V (110)–α-cristobalite-type SiO2 (101) interface
functional: ML-r2SCAN+rVV10
remark: this method failed a lab check
ideal work of separation: 0.47 J/m2